Estimates for ideal, clean interfaces

| Crystal | Method | Interfacial work of separation [J m-2] |
|---|---|---|
| chalcopyrite MgGeAs2(110)/tetragonal AgGaSe2(110) interface | surrogate r2SCAN+rVV10 | 1.2 |
| cubic Nb3Sn(100)/tetragonal CuAl2(211) interface | surrogate r2SCAN+rVV10 | 3.5 |